crystal  symmetry  method  photon energy hν at the 1 per micron onset of direct absorption [eV]
KMoO2F3  Imma  ML-r²SCAN shifted to the HSE06 gap  5.4
U3Ni3Sb4  I-43d  ML-r²SCAN shifted to the HSE06 gap  0.9
Mn4ZnNi3P2O15  P2_1/c  ML-r²SCAN+U shifted to the HSE06 gap  3.6
MgFeF6  P-1  ML-r²SCAN shifted to the HSE06 gap  2.5
V2F9  P2_1/c  ML-r²SCAN+rVV10 shifted to the HSE06 gap  3.5
SnTeSe  P1  ML-r²SCAN+rVV10 shifted to the HSE06 gap  1.2
Li2TlY3S6  C2/m  ML-r²SCAN shifted to the HSE06 gap + spin-orbit coupling  3.2
C14H16FeF6N8O6S2  P-1  ML-r²SCAN+rVV10 shifted to the HSE06 gap  3.8